# Estimates from a network trained on simulations (not calculations)

glassy Ge18Sb33Te49 was studied in ML-r2SCAN+rVV10 (remark: a learned potential made the glass), where its formation energy E_f equals 0.05 eV atom⁻¹.
glassy Ta0.82Sc0.18O2.32 was studied in ML-r2SCAN+rVV10 (remark: a learned potential made the glass), where its formation energy E_f equals -3.15 eV atom⁻¹.
glassy Si0.31In0.24B0.23Nb0.22O1.875 was studied in ML-r2SCAN+rVV10 (remark: a learned potential made the glass), where its formation energy E_f equals -2.57 eV atom⁻¹.
Within ML-r2SCAN+rVV10, amorphous Zr60Sn29Ge11 oxide (remark: a learned potential made the glass) is found to have a formation energy E_f of -2.88 eV atom⁻¹.